Within ML-r²SCAN, K2PaF6 (P42/mnm) is found to have a bulk modulus B of 35.4 GPa.
Within ML-r²SCAN+rVV10, Cs4La3Al5Bi2O17 (Cm, no. 8) is found to have a bulk modulus B of 67 GPa.
Within ML-r²SCAN, Mg2HgBaSe4 (R3) is found to have a bulk modulus B of 39.0 GPa.
Within ML-r²SCAN, LaRuPd (Imma, no. 74) is found to have a bulk modulus B of 131 GPa.